Estimates for ideal, clean interfaces

Formula  Theory  Remark  Work of separation [J/m²]
C40-type VSi2(0001)/RuAl(110) interface  estimated r²SCAN+rVV10  this method has passed no lab check, and failed one on pairs that react  4.53
Cu2ZnSiS4(010) covered by W2C(101)  estimated r²SCAN+rVV10  this method failed a lab check: work of separation  1.96
BaSb2O6(10-12) covered by Cu2ZnSnS4(001)  estimated r²SCAN+rVV10  -  1.12
Cu2CdSiTe4(001) covered by Si(100)  estimated r²SCAN+rVV10  -  1.1
Fm-3m Co2FeAl(110) on P42/mnm MoO2(101)  estimated r²SCAN+rVV10  -  2.24
LaMg3(110) covered by Pb(111)  estimated r²SCAN+rVV10  -  1.49
Nb(100) covered by Nb5N6(10-10)  estimated r²SCAN+rVV10  -  3.98
TaTe2(20-1) covered by CaAg(001)  estimated r²SCAN+rVV10  -  1.26